Estimates, from a fitted model

Columns: ML-estimated Vickers hardness H_V [HV]; ML-estimated enthalpy of formation [eV/atom]; ML-estimated volume per atom [Å³]
Ce2Ge3I6: 110 -1.14 35.5
NbIn3O7: 800 -2.20 12.22
Cr1.96Ni0.04GeC: 270 -0.14 11.34
Ce3AgSiO7: 900 -3.27 14.48
Ti2Fe: 523 -0.16 14.82
Fe1.92Si0.08N0.86: 800 -0.14 9.95
TbRu2B2Si: 1300 -0.68 13.35
Cr0.92Mo0.08B2: 1800 -0.40 7.86
Zr0.83V0.17C: 2900 -0.93 12.39
P-62m PrRhSn: 430 -0.90 22.1
CuSbS: 290 -0.22 22.1
PtSn0.85Sb0.12Bi0.028Si0.007: 605 -0.54 19.60
Pd0.83Pb0.17: 260 -0.21 15.89
V6N5: 1500 -1.13 9.34
Ti0.75Zr0.25N0.98: 2000 -1.82 10.27
Zr3GeC2: 420 -1.02 15.05
PrPt0.8Zn1.2: 380 -0.80 21.0
Nb0.99Pt0.01: 100 -0.05 18.09
Co2W: 1100 -0.02 12.14
Fe5SiO2: 900 -0.92 10.81
CO4: 120 -0.27 13.61
MgNi3N0.0097C0.9583 (Pm-3m, No. 221): 629 -0.15 10.94
Sm6Tl2SiB2S15: 360 -1.62 21.6
Zn2P: 340 -0.25 18.10
Ge0.0495Sn0.9405Zn0.08Se2: 160 -0.42 26.8
SbNO: 370 -0.48 17.89
Ti0.82O0.003Ag0.097Al1.08: 510 -0.41 16.26
Ti1.12Fe1.88: 1000 -0.26 12.99
Y0.1Hf0.9O1.926: 1300 -3.87 11.63
La3C4Sn4: 340 -0.30 21.4
SrPt2S3: 280 -1.04 21.5
KAu: 52 -0.26 30.5